{"formula": "RbBa2Ir2F11 (rubidium barium iridium fluoride)", "sg": "I4/mmm", "xc": "ML-r2SCAN+U", "ΔHf [eV atom⁻¹]": -2.81}
{"formula": "Ge0.875Sn0.125/Si0.40625Ge0.59375 on Si0.375Ge0.625(001)", "xc": "ML-HSE06 + SOC", "remark": "this method failed a lab check", "barrier height for holes going from the first layer to the second layer [eV]": 0.67}
{"formula": "Rh9Si12Se2S", "sg": "Imm2", "xc": "ML-r²SCAN", "predicted band-gap energy [eV]": 0.00}
{"formula": "Al(001) on TeO2(101) (paratellurite structure)", "xc": "ML-r2SCAN+rVV10 with HSE06 band edges", "barrier height ΦBn [eV]": 1.50}